YAG [Ia-3d], dysprosium-for-yttrium substitution (Dy(Y)), in the growth that favours it most by ML-r²SCAN with HSE06 band edges (remark: further charges may be stable) => formation energy with Fermi level in mid gap 0.00 eV
amorphous Al0.9Hf0.1Se1.55 on 4H-SiC by ML-r²SCAN with hybrid band edges (remark: a learned potential made the glass; this method failed a lab check) => electron barrier 0.74 eV
A15 molybdenum, single ruthenium impurity atom by ML-DFT (r2SCAN) => heat of solution from its element 0.01 eV
KTaO₃/BaZrO₃ heterojunction, strained to SrTiO₃ (001) by an ML model of a dielectric-dependent hybrid + spin-orbit coupling (remark: this method failed a lab check) => electron barrier from the first layer into the second 1.38 eV
In₀.₃₁₂₅Ga₀.₆₈₇₅As₀.₁₂₅Sb₀.₈₇₅/In₀.₂₅Al₀.₁₈₇₅Ga₀.₅₆₂₅As₀.₈₇₅Sb₀.₁₂₅ heterojunction, strained to InP (001) by ML-HSE06 + spin-orbit coupling (remark: this method failed a lab check) => hole barrier from the first layer into the second 0.79 eV
C16H9NO2S [P-1], N vacancy by ML-r²SCAN+rVV10 with HSE06 band edges (remark: further charges may be stable) => transition level above valence band (0/-1) 2.59 eV
KNa₃Tc₂H₁₈ [P-62m] by ML-DFT (r2SCAN) => mean electron mass 4.1 m_e
Im-3m Ra(111) on Pna21 BiInO3(100) by ML-r²SCAN+rVV10 with HSE06 band edges (remark: this method failed a lab check) => electron barrier 1.28 eV
Hg2MgGeTe4 [I-42m], Mg vacancy, in the growth that favours it most by ML-r²SCAN+rVV10 with HSE06 band edges (remark: further charges may be stable) => formation energy with Fermi level in mid gap 0.56 eV
YB12 on Ge(110) by ML-r²SCAN with HSE06 band edges (remark: this method failed a lab check) => electron barrier 0.47 eV
Pd5Ag2Zn [C2/m] by ML-DFT (r2SCAN) => energy of formation -0.19 eV/atom
CaPbAs₄Nb₄O₁₈ [Cm] by ML-hybrid DFT (HSE06) => energy of formation -2.09 eV/atom